Learned estimates of DFT results for possibly hypothetical materials:

Ca6Y6CoGeTe10 (P4mm); ML-r²SCAN+rVV10; modulus of hydrostatic compression 53 GPa